ML estimates for known or invented materials (not calculations).

| formula | symmetry | system | theory | remark | result |
|---|---|---|---|---|---|
| GaIr$_4$Zn$_5$ | C2/c | - | ML-r2SCAN | - | predicted band gap 0.00 eV |
| NH$_4$Mo$_3$S$_6$·NH$_3$ | P$\bar{1}$ | - | ML-r2SCAN | - | electronic permittivity 6.83 |
| BaYO(BO3) | Amm2 | Gd on B's site, in the growth that favours it most | ML-r2SCAN with HSE06 band edges | further charges may be stable | formation energy with Fermi level in mid gap 1.88 eV |
| AuHf$_3$Ir$_5$Y$_9$ | P2$_1$/m | - | ML-r2SCAN | - | shear modulus 30.1 GPa |
| barium phosphorus oxide glass (P/(Ba+P) = 0.41) | - | - | ML-r2SCAN+rVV10 | a learned potential made the glass | formation energy -2.97 eV/atom |
| SbO2(OH)·H2O | Pc | - | ML-HSE06 | - | electronic permittivity 3.04 |
| Ga(010)/W$_2$C(111) (ζ-Fe2N structure) | - | - | ML-r2SCAN+rVV10 | this method failed a lab check | work of separation 2.85 J/m² |
| C2 Ni5Ge3(100) on I-42m Ag2BaGeS4(001) | - | - | ML-r2SCAN+rVV10 | this method failed a lab check | work of separation 1.47 J/m² |